Surrogate-model predictions

Calculations on a R-3m Ba3P2O8 (0001)/Fm-3m Li2O (111) junction with surrogate r²SCAN+rVV10 yield a work of separation of 0.54 J m-2. Calculations on Fd-3m TiW(100) [bcc (100)] on I-42m V3S(110) with surrogate r²SCAN+rVV10 yield a work of separation of 4.85 J m-2. Calculations on a P42/mnm IrO2 (100)/P4/nmm PbClF (001) junction with surrogate r²SCAN+rVV10 (remark: this method failed a lab check: work of separation) yield a work of separation of 0.66 J m-2. With surrogate r²SCAN+rVV10, we obtain for P21/m NbSe3(001) on F-43m InP(110) (remark: this method failed a lab check: work of separation) a work of separation of 0.53 J m-2. With surrogate r²SCAN+rVV10, we obtain for I4/mcm CuAl2(110) on P63/mmc MnSb(10-10) a work of separation of 1.52 J m-2. With surrogate r²SCAN+rVV10, we obtain for a P63/mmc CrSb (0001)/P21/m NbSe3 (001) junction a work of separation of 1.29 J m-2. With surrogate r²SCAN+rVV10, we obtain for P63/mmc TaS2(0001) on Pm-3m YPt3(100) a work of separation of 1.97 J m-2. Calculations on a Pm-3m RuAl (100)/Pnma BaCu2Se2 (100) junction with surrogate r²SCAN+rVV10 (remark: this method failed a lab check: work of separation) yield a work of separation of 3.13 J m-2. Calculations on a R-3c InF3 (10-14)/Pnma Ca2Si (011) junction with surrogate r²SCAN+rVV10 yield a work of separation of 3.2 J m-2. With surrogate r²SCAN+rVV10, we obtain for a P-6m2 LiPd (0001)/Cmmm Nb5B6 (010) junction a work of separation of 4.03 J m-2. With surrogate r²SCAN+rVV10, we obtain for a P-3m1 CaMg2Sb2 (0001)/P-3m1 SrZn2P2 (0001) junction a work of separation of 0.91 J m-2. With surrogate r²SCAN+rVV10, we obtain for a P6/mmm VB2 (10-12)/P63/mmc InGaO3 (11-20) junction (remark: this method failed a lab check: work of separation) a work of separation of 2.58 J m-2. Calculations on a Fd-3m NdPt2 (110)/P6/mmm ZrB2 (10-11) junction with surrogate r²SCAN+rVV10 yield a work of separation of 3.33 J m-2. With surrogate r²SCAN+rVV10, we obtain for a Fm-3m Au (100)/I4/mcm Ni2B (101) junction a work of separation of 2.97 J m-2. With surrogate r²SCAN+rVV10, we obtain for Pnnm CaBr2(010) on I4/mmm PbF4(001) a work of separation of 0.56 J m-2. Calculations on Fm-3m Ag(111) on P-31m Ta2N(0001) with surrogate r²SCAN+rVV10 yield a work of separation of 3.24 J m-2. Calculations on an Imm2 Cu2GeTe3 (010)/I-42d CuInSe2 (110) junction with surrogate r²SCAN+rVV10 (remark: this method failed a lab check: work of separation) yield a work of separation of 0.96 J m-2. Calculations on a Pnma TiB (001)/Ibam Ba2ZnAs2 (010) junction with surrogate r²SCAN+rVV10 (remark: this method failed a lab check: work of separation) yield a work of separation of 1.65 J m-2. Calculations on a Fm-3m Rh2P (110)/Pnma PtSi (100) junction with surrogate r²SCAN+rVV10 yield a work of separation of 2.84 J m-2. Calculations on CoAl (110) on α-MoB-structured WB (112) with surrogate r²SCAN+rVV10 (remark: this method has passed no lab check, and failed one on pairs that react) yield a work of separation of 3.95 J m-2. With surrogate r²SCAN+rVV10, we obtain for Zn (0001) on tugarinovite-structured WO2 (111) (remark: this method has passed no lab check, and failed one on pairs that react) a work of separation of 0.88 J m-2. Calculations on a Cmce Ga (100)/Pm-3m MgPd (110) junction with surrogate r²SCAN+rVV10 yield a work of separation of 1.99 J m-2. Calculations on a Fm-3m VH2 (111)/P63/mmc Ti2AlC (0001) junction with surrogate r²SCAN+rVV10 yield a work of separation of 4.41 J m-2. Calculations on a Cmcm Nb2B3 (010)/Fm-3m PtIn2 (110) junction with surrogate r²SCAN+rVV10 yield a work of separation of 3.06 J m-2. Calculations on a Pm-3m CoAl (110)/I4/mcm Cr5B3 (101) junction with surrogate r²SCAN+rVV10 yield a work of separation of 4.68 J m-2. With surrogate r²SCAN+rVV10, we obtain for a Fd-3m LuRh2 (111)/C2/m TaAs2 (20-1) junction a work of separation of 2.97 J m-2. Calculations on P63/mmc Lu(10-11) on I-42m Cu2CdGeTe4(001) with surrogate r²SCAN+rVV10 (remark: this method failed a lab check: work of separation) yield a work of separation of 2.47 J m-2. With surrogate r²SCAN+rVV10, we obtain for a P6222 NbGe2 (10-11)/P63mc GaN (10-10) junction (remark: this method failed a lab check: work of separation) a work of separation of 1.8 J m-2. Calculations on a P31c Ge3N4 (10-10)/Fm-3m GeTe (110) junction with surrogate r²SCAN+rVV10 yield a work of separation of 1.76 J m-2. Calculations on Pb (001) on rock salt-structured LiCl (001) with surrogate r²SCAN+rVV10 (remark: this method failed a lab check: a work of adhesion's change between two substrates) yield a work of separation of 0.27 J m-2. Calculations on a P63/mmc LiNbO2 (0001)/Immm Na2PtO2 (011) junction with surrogate r²SCAN+rVV10 yield a work of separation of 1.84 J m-2. Calculations on a P4/nmm HfSiS (001)/P-3m1 BaMg2P2 (10-11) junction with surrogate r²SCAN+rVV10 (remark: this method failed a lab check: work of separation) yield a work of separation of 0.46 J m-2.